Estimates for ideal, clean interfaces

orthorhombic Hf3AlN (021)/cubic Pd3Sn (110) interface by surrogate r²SCAN+rVV10 => work of separation per unit area 4.18 J/m^2
Os (0001)/Ta-terminated Ta2B (001) by surrogate r²SCAN+rVV10 (remark: this method has passed no lab check, and failed one on pairs that react) => interface separation energy 6.03 J/m^2
cubic ZrO2 (111)/perovskite SrBiO3 (011) interface by surrogate r²SCAN+rVV10 => work of separation per unit area 0.85 J/m^2
cubic HfN (100)/fcc Th (100) interface by surrogate r²SCAN+rVV10 => work of separation per unit area 2.15 J/m^2
pyrite-type PtAs2 (100)/cubic Si (100) interface by surrogate r²SCAN+rVV10 => work of separation per unit area 2 J/m^2
rhombohedral SmSI (0001)/trigonal SrZn2P2 (10-11) interface by surrogate r²SCAN+rVV10 => work of separation per unit area 0.31 J/m^2
cubic LaPt2 (100)/rhombohedral Bi (0001) interface by surrogate r²SCAN+rVV10 => work of separation per unit area 1.57 J/m^2
Fm-3m Pt(100) on Fm-3m Co2MnAl(110) by surrogate r²SCAN+rVV10 => work of separation per unit area 5.06 J/m^2
tetragonal Mo3B2 (201)/rock-salt HoAs (100) interface by surrogate r²SCAN+rVV10 => work of separation per unit area 2.2 J/m^2
perovskite PrScO3 (100)/M'-GdTaO4 (001) interface by surrogate r²SCAN+rVV10 => work of separation per unit area 1.91 J/m^2
cubic PtAl (111)/rhombohedral MgAl2Se4 (0001) interface by surrogate r²SCAN+rVV10 (remark: this method failed a lab check: work of separation) => work of separation per unit area 0.89 J/m^2
hcp Os (0001)/CrB-type TaB (111) interface by surrogate r²SCAN+rVV10 => work of separation per unit area 5.55 J/m^2
CsCl-type SmRh (110)/hexagonal Ru2B3 (10-12) interface by surrogate r²SCAN+rVV10 => work of separation per unit area 3.67 J/m^2
CsCl-type NdHg (110)/MAX-phase Ti2AlN (0001) interface by surrogate r²SCAN+rVV10 => work of separation per unit area 2.9 J/m^2
Fm-3m HoS(100) on P63/mmc LaSeF(10-14) by surrogate r²SCAN+rVV10 (remark: this method failed a lab check: work of separation) => work of separation per unit area 1.05 J/m^2
bcc Li (100)/monoclinic BiVO4 (010) interface by surrogate r²SCAN+rVV10 (remark: this method failed a lab check: work of separation) => work of separation per unit area 2.1 J/m^2
Pm-3m YbHg(110) on P-6m2 TaN(10-10) by surrogate r²SCAN+rVV10 => work of separation per unit area 2.01 J/m^2
fluorite CaF2 (111)/orthorhombic InBr (010) interface by surrogate r²SCAN+rVV10 => work of separation per unit area 0.25 J/m^2
CuZn(110) on TiSi-ended Ti5Si3(10−11) (Mn5Si3 structure) by surrogate r²SCAN+rVV10 (remark: this method has passed no lab check, and failed one on pairs that react) => interface separation energy 2.9 J/m^2
L12 VIr3 (100)/C15 NdPt2 (110) interface by surrogate r²SCAN+rVV10 => work of separation per unit area 4.24 J/m^2
cubic ScSb (100)/orthorhombic Y3Ge4 (001) interface by surrogate r²SCAN+rVV10 => work of separation per unit area 1.17 J/m^2
I4/mmm In(001) on P212121 BaSiO3(001) by surrogate r²SCAN+rVV10 (remark: this method failed a lab check: work of separation) => work of separation per unit area 0.5 J/m^2
chalcopyrite MgGeAs2 (110)/4H-CdBr2 (0001) [4H polytype] interface by surrogate r²SCAN+rVV10 => work of separation per unit area 0.17 J/m^2
α-Pa (110)/tetragonal Cr5B3 (101) interface by surrogate r²SCAN+rVV10 => work of separation per unit area 5.31 J/m^2